Surrogate-model predictions

monoclinic HfO$_2$ in #14, $\mathrm{V_{O}}$–$\mathrm{Se_{O}}$ | surrogate HSE06 | binding energy E$_b$ for neutral pair from neutral constituents (positive means attraction) 0.66 eV
4H-SiC, $\mathrm{Te_{Si}}$–$\mathrm{Be_{Si}}$ | surrogate HSE06 | binding energy E$_b$ for E$_F$ at the VBM (positive means attraction) 0.82 eV
monoclinic ZrO$_2$, $\mathrm{V_{Zr}}$–$\mathrm{C_{O}}$ | estimated HSE06 | binding energy E$_b$ for Fermi level at the host's own trapped hole's level (positive means attraction) 2.64 eV
β-Si3N4 in P63/m, Ge on Si's site next to Y on Si's site | estimated HSE06 | binding energy E$_b$ for $\mathrm{Ge_{Si}}^{0}$ + $\mathrm{Y_{Si}}^{1-}$ → ($\mathrm{Ge_{Si}}$-$\mathrm{Y_{Si}}$)$^{1-}$ (positive means attraction) -0.05 eV
h-BN in P63/mmc, Nb on B's site next to Nb on B's site | ML-HSE06 (remark: shallow levels aren't counted) | (0/1+) level relative to the valence band maximum 2.81 eV
alpha-Al$_2$O$_3$, $\mathrm{Hf_{Al}}$–$\mathrm{Ca_{Al}}$ | ML-predicted HSE06 (remark: shallow levels aren't counted) | (1+/2+) level relative to the valence band maximum 0.31 eV
diamond-cubic Ge in Fd-3m, F on Ge's site next to Pt on Ge's site | estimated HSE06 (remark: shallow levels aren't counted) | (1−/0) level relative to the valence band maximum 0.46 eV
ordered Hf$_{0.5}$Zr$_{0.5}$O$_2$ in #7, $\mathrm{Y_{Zr}}$–$\mathrm{Te_{O}}$, an ordered alloy | ML-estimated HSE06 | binding energy E$_b$ for $\mathrm{Te_{O}}^{6+}$ + $\mathrm{Y_{Zr}}^{1-}$ → ($\mathrm{Te_{O}}$-$\mathrm{Y_{Zr}}$)$^{5+}$ (positive means attraction) 1.29 eV
Si, $\mathrm{Si_{i}}$–$\mathrm{Ag_{Si}}$ | estimated HSE06 | binding energy E$_b$ for E$_F$ at the CBM (positive means attraction) 2.77 eV
InP, $\mathrm{V_{In}}$–$\mathrm{Sr_{In}}$ | ML-HSE06 (remark: shallow levels aren't counted) | (0/1+) level relative to the valence band maximum 0.31 eV
antiferrodistortive SrTiO$_3$, $\mathrm{K_{i}}$–$\mathrm{Fe_{Sr}}$ | ML-predicted HSE06 | binding energy E$_b$ for $\mathrm{Fe_{Sr}}^{1-}$ + $\mathrm{K_{i}}^{1+}$ → ($\mathrm{Fe_{Sr}}$-$\mathrm{K_{i}}$)$^{0}$ (positive means attraction) 0.35 eV
GaN, $\mathrm{P_{N}}$–$\mathrm{As_{Ga}}$ | ML-HSE06 (remark: shallow levels aren't counted) | (0/2+) level relative to the valence band maximum 2.35 eV
Cu2O in Pn-3m, Au migration by the interstitial mechanism, cuprite, charge +1 | ML-predicted HSE06 | migration barrier 0.48 eV
ordered zinc-blende Si$_{0.5}$Ge$_{0.5}$, $\mathrm{Fe_{i}}$ migration, doubly positive | estimated r2SCAN | migration barrier 0.68 eV
2H-WSe2 in P63/mmc, O on Se's site next to S on Se's site | surrogate HSE06 | binding energy E$_b$ for $\mathrm{O_{Se}}^{0}$ + $\mathrm{S_{Se}}^{0}$ → ($\mathrm{O_{Se}}$-$\mathrm{S_{Se}}$)$^{0}$ (positive means attraction) 0.03 eV
AlN, $\mathrm{Fe_{i}}$ migration, singly positive | estimated r2SCAN | migration barrier 1.26 eV
β-Ga$_2$O$_3$, $\mathrm{V_{Ga}}$-mediated $\mathrm{Re_{Ga}}$ diffusion, singly positive | surrogate HSE06 | migration barrier 3.08 eV
bixbyite In$_2$O$_3$, $\mathrm{Mo_{In}}$–$\mathrm{Mo_{In}}$ | surrogate HSE06 (remark: shallow levels aren't counted) | (3+/4+) level's depth below the conduction band minimum 1.01 eV
zinc-blende GaAs in F-43m, Cu on Ga's site next to Li on Ga's site | estimated HSE06 | binding energy E$_b$ for $\mathrm{Cu_{Ga}}^{1-}$ + $\mathrm{Li_{Ga}}^{2-}$ → ($\mathrm{Cu_{Ga}}$-$\mathrm{Li_{Ga}}$)$^{3-}$ (positive means attraction) -0.38 eV
InGaZnO$_4$ in #10, $\mathrm{Zr_{Zn}}$–$\mathrm{Fe_{In}}$, an ordered alloy | ML-HSE06 (remark: shallow levels aren't counted) | (1+/2+) level relative to the valence band maximum 1.88 eV
anatase TiO$_2$, $\mathrm{Sn_{Ti}}$–$\mathrm{Mo_{Ti}}$ | estimated HSE06 | binding energy E$_b$ for $\mathrm{Mo_{Ti}}^{1+}$ + $\mathrm{Sn_{Ti}}^{0}$ → ($\mathrm{Mo_{Ti}}$-$\mathrm{Sn_{Ti}}$)$^{1+}$ (positive means attraction) -0.01 eV
CdTe, $\mathrm{Sn_{i}}$ migration, doubly positive | ML-estimated r2SCAN | migration barrier 0.9 eV
hafnon (HfSiO$_4$), $\mathrm{Sn_{Hf}}$–$\mathrm{In_{Hf}}$ | ML-estimated HSE06 (remark: shallow levels aren't counted) | (1−/0) level relative to the valence band maximum 0.51 eV
tungstenite (WS$_2$) in #194, $\mathrm{Se_{S}}$–$\mathrm{Cl_{S}}$ | estimated HSE06 (remark: shallow levels aren't counted) | (0/1+) level relative to the valence band maximum 1.15 eV